Estimated by a model fitted to DFT

When a molybdenum-on-germanium substitution paired with a tin-on-germanium substitution in quartz-type GeO<sub>2</sub> is calculated with ML-predicted HSE06, the E<sub>b</sub> for (Mo<sub>Ge</sub>-Sn<sub>Ge</sub>)<sup>+2</sup> from Mo<sub>Ge</sub><sup>+2</sup> + Sn<sub>Ge</sub><sup>0</sup> (positive = bound) is 0.11 eV.
When the carbon self-interstitial paired with a fluorine interstitial defect in diamond (C) is calculated with estimated HSE06, the E<sub>b</sub> for (C<sub>i</sub>-F<sub>i</sub>)<sup>+1</sup> from C<sub>i</sub><sup>+1</sup> + F<sub>i</sub><sup>-1</sup> + h⁺ (positive = bound) is 3.06 eV.
When Cl on As's site next to La on Al's site in zinc-blende AlAs (F-43m) is calculated with ML-HSE06, the E<sub>b</sub> for (Cl<sub>As</sub>-La<sub>Al</sub>)<sup>+1</sup> from Cl<sub>As</sub><sup>+1</sup> + La<sub>Al</sub><sup>0</sup> (positive = bound) is 0.65 eV.
When C on N's site next to Y on Si's site in Si2N2O (Cmc21) is calculated with ML-predicted HSE06, the E<sub>b</sub> for (C<sub>N</sub>-Y<sub>Si</sub>)<sup>+2</sup> from C<sub>N</sub><sup>+1</sup> + Y<sub>Si</sub><sup>+1</sup> (positive = bound) is 1.25 eV.